monolayer GeS on ZrC(100); ML-r2SCAN+rVV10 with HSE06 band edges (remark: this method failed a lab check); electron barrier: 1.2 eV
1L-MoSSe (S side down)/Y (0001) interface; ML-r2SCAN+rVV10 with HSE06 band edges (remark: this method failed a lab check); electron barrier: 0.6 eV
1L-Bi2Se3/Ta (111) interface; ML-r2SCAN+rVV10 with HSE06 band edges (remark: this method failed a lab check); electron barrier: -0.4 eV
1L-SnO/Sb (0001) interface; ML-r2SCAN+rVV10 with HSE06 band edges (remark: this method failed a lab check); electron barrier: 1.9 eV
monolayer BiOBr on graphite; ML-r2SCAN+rVV10 with HSE06 band edges (remark: this method failed a lab check); electron barrier: -0.2 eV
1L-HfSe2/PtTe interface; ML-r2SCAN+rVV10 with HSE06 band edges (remark: this method failed a lab check); electron barrier: 0.3 eV
1L-InSe/Ru (10-10) interface; ML-r2SCAN+rVV10 with HSE06 band edges (remark: this method failed a lab check); electron barrier: 1.0 eV
1L-antimonene/Ti (0001) interface; ML-r2SCAN+rVV10 with HSE06 band edges (remark: this method failed a lab check); electron barrier: 0.8 eV
1L-BiOI/ZrTe2 interface; ML-r2SCAN+rVV10 with HSE06 band edges (remark: this method failed a lab check); electron barrier: 0.2 eV
monolayer PdS2 on Mo(100); ML-r2SCAN+rVV10 with HSE06 band edges (remark: this method failed a lab check); electron barrier: 1.3 eV
1L-Bi2Te3/Zn (0001) interface; ML-r2SCAN+rVV10 with HSE06 band edges (remark: this method failed a lab check); electron barrier: -0.7 eV
1L-SnSe2/Sb (01-12) interface; ML-r2SCAN+rVV10 with HSE06 band edges (remark: this method failed a lab check); electron barrier: 0.1 eV
1L-ZrS3/Sn (100) interface; ML-r2SCAN+rVV10 with HSE06 band edges (remark: this method failed a lab check); electron barrier: 0.1 eV
monolayer GaTe on VN(100); ML-r2SCAN+rVV10 with HSE06 band edges (remark: this method failed a lab check); electron barrier: 0.4 eV
1L-PdSe2/Ag (111) interface; ML-r2SCAN+rVV10 with HSE06 band edges (remark: this method failed a lab check); electron barrier: 0.7 eV
1L-PtS2/VTe2 interface; ML-r2SCAN+rVV10 with HSE06 band edges (remark: this method failed a lab check); electron barrier: 0.7 eV
1L-GeS/Au (110) interface; ML-r2SCAN+rVV10 with HSE06 band edges (remark: this method failed a lab check); electron barrier: 1.0 eV
1L-SnS2/ZrC (100) interface; ML-r2SCAN+rVV10 with HSE06 band edges (remark: this method failed a lab check); electron barrier: 0.1 eV
1L-MoTe2/AuAl2 (111) interface; ML-r2SCAN+rVV10 with HSE06 band edges (remark: this method failed a lab check); electron barrier: 0.5 eV
1L-Bi2Se3/Au (100) interface; ML-r2SCAN+rVV10 with HSE06 band edges (remark: this method failed a lab check); electron barrier: -0.7 eV
1L-α-In2Se3 (octahedral In down)/As (01-12) interface; ML-r2SCAN+rVV10 with HSE06 band edges (remark: this method failed a lab check); electron barrier: -0.3 eV
monolayer MoSi2N4 on TaC(100); ML-r2SCAN+rVV10 with HSE06 band edges (remark: this method failed a lab check); electron barrier: 0.0 eV
1L-ZrNCl/IrTe2 interface; ML-r2SCAN+rVV10 with HSE06 band edges (remark: this method failed a lab check); electron barrier: 0.5 eV
1L-PdSe2/Ru (11-20) interface; ML-r2SCAN+rVV10 with HSE06 band edges (remark: this method failed a lab check); electron barrier: 1.2 eV
1L-HfSe2/RhTe2 interface; ML-r2SCAN+rVV10 with HSE06 band edges (remark: this method failed a lab check); electron barrier: 0.3 eV
1L-PbI2/Ir (100) interface; ML-r2SCAN+rVV10 with HSE06 band edges (remark: this method failed a lab check); electron barrier: 1.0 eV
1L-α-In2Se3 (octahedral In down)/Ag (100) interface; ML-r2SCAN+rVV10 with HSE06 band edges (remark: this method failed a lab check); electron barrier: -0.5 eV
1L-InSe/Cu (111) interface; ML-r2SCAN+rVV10 with HSE06 band edges (remark: this method failed a lab check); electron barrier: 0.2 eV
1L-MoSe2/ZrC (100) interface; ML-r2SCAN+rVV10 with HSE06 band edges (remark: this method failed a lab check); electron barrier: 0.3 eV
1L-PtSe2/Fe (110) interface; ML-r2SCAN+rVV10 with HSE06 band edges (remark: this method failed a lab check); electron barrier: 1.1 eV
1L-InSe/Tl (10-10) interface; ML-r2SCAN+rVV10 with HSE06 band edges (remark: this method failed a lab check); electron barrier: 0.1 eV
monolayer α-In2Se3 (octahedral In down) on Fe(100); ML-r2SCAN+rVV10 with HSE06 band edges (remark: this method failed a lab check); electron barrier: 0.0 eV